Values estimated by a neural network for known or invented materials (not first-principles results)

With ML-DFT-r2SCAN, we obtain for amorphous Ta50Al45Sc5 oxide (remark: a learned potential made the glass) a static k value of 13.1. With ML-DFT-r2SCAN, we obtain for a-Sn0.35Ta0.28Si0.2Ba0.17Ox (remark: a learned potential made the glass) a static k value of 12.7. With ML-DFT-r2SCAN, we obtain for a-Al0.39Sn0.34P0.16Ga0.11Ox (remark: a learned potential made the glass) a static k value of 9.8. Calculations on amorphous Pb51Ge49 oxide with ML-DFT-r2SCAN (remark: a learned potential made the glass) yield a static k value of 14.8. With ML-DFT-r2SCAN, we obtain for amorphous silicon aluminum oxynitride (Si0.77Al0.23O1.694N0.127) (remark: a learned potential made the glass) a static k value of 4.70. Calculations on a-Hf0.66Si0.28Mg0.06Ox with ML-DFT-r2SCAN (remark: a learned potential made the glass) yield a static k value of 13.2. With ML-DFT-r2SCAN, we obtain for a-Hf0.58Ti0.26Y0.16Ox (remark: a learned potential made the glass) a static k value of 21.3. With ML-DFT-r2SCAN, we obtain for a-Si0.45La0.28Y0.27Ox (remark: a learned potential made the glass) a static k value of 13.5. Calculations on a-Mg0.58Nb0.42Ox with ML-DFT-r2SCAN (remark: a learned potential made the glass) yield a static k value of 16.9. With ML-DFT-r2SCAN, we obtain for a-Si0.79Na0.21Ox (remark: a learned potential made the glass) a static k value of 4.85. Calculations on amorphous Sn44Zn37In19 oxide with ML-DFT-r2SCAN (remark: a learned potential made the glass) yield a static k value of 15.0. Calculations on a-Se0.49Ag0.26Al0.25 with ML-DFT-r2SCAN (remark: a learned potential made the glass) yield a static k value of 12.3. With ML-DFT-r2SCAN, we obtain for a-Ti0.59Y0.41Ox (remark: a learned potential made the glass) a static k value of 24.8. Calculations on amorphous Mo48Al34Si18 oxynitride with 35% N with ML-DFT-r2SCAN (remark: a learned potential made the glass) yield a static k value of 13.8. With ML-DFT-r2SCAN, we obtain for amorphous Si53H39N8 at 2.503 g/cm³ (remark: a learned potential made the glass) a static k value of 13.7. With ML-DFT-r2SCAN, we obtain for amorphous Si84La16 oxynitride with 67% N (remark: a learned potential made the glass) a static k value of 10.8. Calculations on a-Ge0.31As0.26Se0.23Te0.2 with ML-DFT-r2SCAN (remark: a learned potential made the glass) yield a static k value of 17.3. With ML-DFT-r2SCAN, we obtain for a-Se0.74Hf0.26 (remark: a learned potential made the glass) a static k value of 15.8. Calculations on a-Zr0.46Nb0.33Ta0.14Al0.07Ox with ML-DFT-r2SCAN (remark: a learned potential made the glass) yield a static k value of 21.3. With ML-DFT-r2SCAN, we obtain for amorphous Ge30Se57S13 (remark: a learned potential made the glass) a static k value of 7.38. With ML-DFT-r2SCAN, we obtain for a-B0.49N0.3C0.21 (density 2.341 g/cm³) (remark: a learned potential made the glass) a static k value of 8.5. Calculations on amorphous Si52Al31Hf17 oxide with ML-DFT-r2SCAN (remark: a learned potential made the glass) yield a static k value of 6.59. With ML-DFT-r2SCAN, we obtain for amorphous Co52Si48 oxynitride with 31% N (remark: a learned potential made the glass) a static k value of 9.1. Calculations on a-Hf0.48Al0.22Sc0.2Mg0.1Ox with ML-DFT-r2SCAN (remark: a learned potential made the glass) yield a static k value of 16.6.